Co(101̄0)/PdSe₂ monolayer contact | ML-r2SCAN+rVV10 | unrelaxed work of adhesion: 3.57 J/m2
TiTe₂/PtS₂ monolayer contact | ML-r2SCAN+rVV10 | unrelaxed work of adhesion: 0.27 J/m2
Ag(111)/MoSe₂ monolayer contact | ML-r2SCAN+rVV10 | unrelaxed work of adhesion: 0.71 J/m2
Ca₂N/MoSSe monolayer (S side down) contact | ML-r2SCAN+rVV10 | unrelaxed work of adhesion: 1.81 J/m2
Nb(110)/ZrSe₂ monolayer contact | ML-r2SCAN+rVV10 | unrelaxed work of adhesion: 2.16 J/m2
CoSi₂(111)/h-BN monolayer contact | ML-r2SCAN+rVV10 | unrelaxed work of adhesion: 0.29 J/m2
IrTe₂/MoTe₂ monolayer contact | ML-r2SCAN+rVV10 | unrelaxed work of adhesion: 0.35 J/m2
As(011̄2)/WSi₂N₄ monolayer contact | ML-r2SCAN+rVV10 | unrelaxed work of adhesion: 0.33 J/m2
Au(110)/BiOBr monolayer contact | ML-r2SCAN+rVV10 | unrelaxed work of adhesion: 0.45 J/m2
NbN(100)/SnO monolayer contact | ML-r2SCAN+rVV10 | unrelaxed work of adhesion: 1.16 J/m2
monolayer WS2 on Sc(0001) | ML-r2SCAN+rVV10 | unrelaxed work of adhesion: 2.00 J/m2
monolayer PtTe2 on Zn(0001) | ML-r2SCAN+rVV10 | unrelaxed work of adhesion: 0.58 J/m2
Ti₃C₂Cl₂/MoSSe monolayer (S side down) contact | ML-r2SCAN+rVV10 | unrelaxed work of adhesion: 0.29 J/m2
Ru(0001)/Sb₂Te₃ monolayer contact | ML-r2SCAN+rVV10 | unrelaxed work of adhesion: 1.99 J/m2
V(110)/GaSe monolayer contact | ML-r2SCAN+rVV10 | unrelaxed work of adhesion: 3.68 J/m2
Sc(0001)/α-In₂Se₃ monolayer (octahedral In down) contact | ML-r2SCAN+rVV10 | unrelaxed work of adhesion: 6.59 J/m2
monolayer GeS on Rh(111) | ML-r2SCAN+rVV10 | unrelaxed work of adhesion: 2.50 J/m2
Td-WTe₂/PbI₂ monolayer contact | ML-r2SCAN+rVV10 | unrelaxed work of adhesion: 0.19 J/m2
monolayer BiOCl on TaS2 | ML-r2SCAN+rVV10 | unrelaxed work of adhesion: 0.23 J/m2
monolayer SnS on Sb(01-12) | ML-r2SCAN+rVV10 | unrelaxed work of adhesion: 0.43 J/m2
Ru(0001)/antimonene monolayer contact | ML-r2SCAN+rVV10 | unrelaxed work of adhesion: 1.94 J/m2
monolayer HfSe2 on Mg(10-10) | ML-r2SCAN+rVV10 | unrelaxed work of adhesion: 0.64 J/m2
Ti₃C₂Cl₂/WS₂ monolayer contact | ML-r2SCAN+rVV10 | unrelaxed work of adhesion: 0.29 J/m2
monolayer MoSe2 on RuAl(110) | ML-r2SCAN+rVV10 | unrelaxed work of adhesion: 1.36 J/m2